# ML estimates for real and hypothetical materials

[ML-r²SCAN+rVV10 with HSE06 band edges] LiZn(100) (Fd-3m)/ZnTe(110) (F-43m) (remark: this method failed a lab check): φBn = 1.02 eV
[ML-r2SCAN meta-GGA] Ti9Zn9Co4Ir2 (P3m1): formation enthalpy = -0.37 eV/atom
[ML-HSE06 + spin-orbit coupling] junction between Al0.4375In0.5625As and In0.4375Al0.125Ga0.4375P on Si0.28125Ge0.71875(110) (remark: this method failed a lab check): VBO (first layer relative to the second layer) = 0.58 eV
[ML-r²SCAN+rVV10 with HSE06 band edges] KO(111) (Cmce) with a RuSi(110) (P213) overlayer: VBO (film relative to the substrate) = 0.68 eV
[ML-r2SCAN meta-GGA] rhombohedral Al18Cr21Ag37Pb2 intermetallic (R-3m): predicted bandgap = 0.00 eV
[ML-r²SCAN+U+rVV10] Tl5RuBr8 (Cmmm): effective mass of holes = 2.43 mₑ
[ML-r2SCAN meta-GGA] tetragonal PdBi2 intermetallic (I4/mcm), (110) face: adsorption energy E_ads of H at the r2SCAN level = 0.13 eV
[ML-r2SCAN meta-GGA] TlAgZn2Bi2Se6 (I222), temperature: 300: direction-averaged phonon thermal conductivity of the isotopically pure crystal at 300 K from the Boltzmann transport equation with r2SCAN = 0.35 W/m·K
[ML-r²SCAN+rVV10 with HSE06 band edges] Tl(0001)/Ga2O3(11−20) (corundum type) interface: φBn = 0.26 eV
[ML-r2SCAN meta-GGA] tetragonal HfZr2Ni4Sb4 (hafnium zirconium nickel antimonide) (I-42m): static dielectric constant ε0 = 21.4
[ML-r2SCAN meta-GGA] La2PdCu3 (P4mm): plasma frequency ωp = 4.14 eV
[ML-HSE06 hybrid DFT] tetragonal FrZnF4 (francium zinc fluoride) (I4/mcm): predicted bandgap = 0.43 eV
[ML-r2SCAN meta-GGA] amorphous SiO2/HfO2 with an oxide layer of 75% Zr and 25% Po (remark: a learned potential made the glass; this method failed a lab check; the HfO2 is largely crystalline): Vth change = -0.532 V
[ML-r²SCAN+U] triclinic Sr10Nb6V2Ni3O32 (P-1), at a temperature of 300 K: isotopically pure lattice thermal conductivity = 3.06 W/m·K
[ML-r2SCAN meta-GGA] hexagonal Ti6GeC4As (P-6m2): predicted bandgap = 0.00 eV
[ML-r2SCAN meta-GGA] cubic Al2ZnIn4Ag intermetallic (Fm-3m): predicted bandgap = 0.00 eV